# Properties predicted by machine learning

With ML-r2SCAN, we obtain for Sc₈CSb₃S₃ (R-3m) a longitudinal speed of sound of 5.80 km/s. With ML-r2SCAN, we obtain for RuPdNiCo₈Na (Cmc2₁) a longitudinal speed of sound of 4.95 km/s.